Machine-learning estimates, not calculations

According to ML-r2SCAN+rVV10, Sr(001) in contact with δ-MoN-structured MoN(10−11) (remark: this method has passed no lab check, and failed one on pairs that react) has a work of interfacial separation per unit area of 1.9 J/m2.
According to ML-r2SCAN+rVV10, a film of Ac(100) on LuPO4(110) (remark: this method failed a lab check: work of separation) has an interface separation energy of 0.9 J/m2.
According to ML-r2SCAN+rVV10, Fm-3m TbAs(100) on F-43m InSb(100) (remark: this method failed a lab check: work of separation) has an interface separation energy of 0.7 J/m2.
According to ML-r2SCAN+rVV10, a film of Zn(0001) on MgPd(111) has an interface separation energy of 2.6 J/m2.
According to ML-r2SCAN+rVV10, Fm-3m K2Te(111) on I-42d SiO2(101) has an interface separation energy of 0.8 J/m2.
According to ML-r2SCAN+rVV10, a film of trigonal GeO2(10-10) on Ca3VN3(010) has an interface separation energy of 2.5 J/m2.
According to ML-r2SCAN+rVV10, I41/amd SrCu2O2(100) on 4H SiC(11-20) has an interface separation energy of 2.5 J/m2.
At the ML-r2SCAN+rVV10 level, a film of ScPt3(100) on Ba2PbO4(110) (remark: this method failed a lab check: work of separation) shows an interface separation energy of 2.5 J/m2.
According to ML-r2SCAN+rVV10, Pnma CoB(110) on Pm-3m YPt3(100) has an interface separation energy of 4.3 J/m2.
According to ML-r2SCAN+rVV10, P63/mmc La(0001) on R-3 ScCl3(0001) (remark: this method failed a lab check: work of separation) has an interface separation energy of 0.7 J/m2.
At the ML-r2SCAN+rVV10 level, a film of PdCu3(110) on CsICl2(10-11) (remark: this method failed a lab check: work of separation) shows an interface separation energy of 1.6 J/m2.
According to ML-r2SCAN+rVV10, a film of NbIr(110) on Cu2ZnSnSe4(100) (remark: this method failed a lab check: work of separation) has an interface separation energy of 2.9 J/m2.
According to ML-r2SCAN+rVV10, a film of Fe4N(111) on Cu(111) has an interface separation energy of 3.6 J/m2.
According to ML-r2SCAN+rVV10, a film of SnF4(001) on Na2Se(111) has an interface separation energy of 0.5 J/m2.
At the ML-r2SCAN+rVV10 level, a film of CoPt(100) on monoclinic Al2O3(100) (remark: this method failed a lab check: work of separation) shows an interface separation energy of 0.8 J/m2.
At the ML-r2SCAN+rVV10 level, W(110) on PdSi(111) (MnP structure) (remark: this method has passed no lab check, and failed one on pairs that react) shows a work of interfacial separation per unit area of 4.2 J/m2.